# Estimates from a network trained on simulations for possibly hypothetical materials

[ML-r2SCAN meta-GGA] Y16Hf8Mg7N10 (Cm): E_f = -1.0 eV atom⁻¹
[ML-r2SCAN meta-GGA] amorphous As79Sr21 oxynitride with 9% N (remark: a learned potential made the glass): formation energy per atom = -2.0 eV atom⁻¹
[ML-r2SCAN meta-GGA] tungsten diboride (WB2) (P6/mmm): G = 179 GPa
[ML-r²SCAN+rVV10] hafnium magnesium zirconium sulfide (HfMg2ZrS6) (I4/mcm): CBM effective mass = 0.7 m_0
[ML-r²SCAN+rVV10] amorphous Se51Te40P9 (remark: a learned potential made the glass): Young's modulus of elasticity = 16 GPa
[ML-r²SCAN with HSE06 band edges] LaC2 on a 4H-SiC(0001) substrate (remark: this method failed a lab check): electron Schottky barrier = 1.1 eV
[ML-r2SCAN meta-GGA] Cs4Al3GaTe9S3 (P21/c): lattice contribution to the thermal conductivity at 300 K (directional average, single isotope per element, r2SCAN + BTE) = 0.29 W m⁻¹ K⁻¹
[ML-r²SCAN+rVV10] Ti3Ge9TeAu4S3 (Cmcm): E_f = -0.4 eV atom⁻¹
[ML-r²SCAN+U] Ba2Ta3Te8MoO4 (P-1): hole mass = 1.3 m_0
[ML-r²SCAN+rVV10 with HSE06 band edges] Pm-3m BaSnO3(100) on R-3m LiRhO2(10-14): valence band offset of BaSnO3 with respect to LiRhO2 = -1.7 eV
[ML-r2SCAN meta-GGA] Sr3TlC (Pm-3m), (110) surface: work function φ = 2.3 eV
[ML-r²SCAN+rVV10 with HSE06 band edges] film of cubic PbTe(110) on cubic RuSi(110): valence band offset of PbTe with respect to RuSi = -0.5 eV
[an ML model of a dielectric-dependent hybrid+SOC] SrHf0.5Ti0.5O3/Ba0.5Ca0.5Zr0.25Hf0.75O3 on LaLuO3(001) (remark: this method failed a lab check): conduction band offset of Ba0.5Ca0.5Zr0.25Hf0.75O3 with respect to SrHf0.5Ti0.5O3 = 1.1 eV
[ML-r2SCAN meta-GGA] intermetallic EuGa2Al2 (I4/mmm), (100) surface: surface formation energy = 0.9 J m⁻²
[ML-r2SCAN meta-GGA] Mn2Co12P7 (R-3), neutral Co vacancy, Co-rich: defect formation enthalpy ΔH_f = 0.6 eV
[ML-HSE06 hybrid DFT] amorphous S60As23Si17 (remark: a learned potential made the glass): predicted band gap E_g excluding band-tail states = 3.1 eV
[ML-r²SCAN+rVV10] amorphous Se55Ge21Sb21In3 (remark: a learned potential made the glass): density = 5.0 g/cc
[ML-HSE06 hybrid DFT] Zr6Ti4C5N20 (C2/c): high-frequency dielectric constant = 7.2
[ML-r²SCAN with HSE06's shift] amorphous Zr0.67Ge0.2Hf0.13O2 (remark: a learned potential made the glass; this method failed a lab check): predicted Tauc gap = 5.2 eV
[ML-HSE06 hybrid DFT] CuZnSiO4 (P21/c): predicted energy band gap = 3.9 eV
[ML-r2SCAN meta-GGA] amorphous Al2O3/ZrO2-doped Ga2O3 (11.7 mol% Al2O3 and 5.8 mol% ZrO2) (remark: a learned potential made the glass): zero-frequency dielectric constant = 11
[ML-r²SCAN+D3] amorphous Se42Ga40S18 (remark: a learned potential made the glass): formation energy per atom = -0.6 eV atom⁻¹
[ML-r²SCAN+rVV10 with HSE06 band edges] GaTe monolayer/As(0001) interface (remark: this method failed a lab check): electron Schottky barrier = 0.7 eV
[ML-HSE06 hybrid DFT] ruthenium niobium oxide (Ru3Nb4O14) (P42/mnm): predicted energy band gap = 0.3 eV